Machine-learning estimates, not calculations

When W migration by the vacancy mechanism in SiC in P63mc (4H, on C's site, paired with a vacancy of C, charge -2) is calculated with ML-r2SCAN, the migration barrier is 3.94 eV.

When Hᵢ diffusion in ZnTe (singly negative) is calculated with ML-r2SCAN, the migration barrier is 0.85 eV.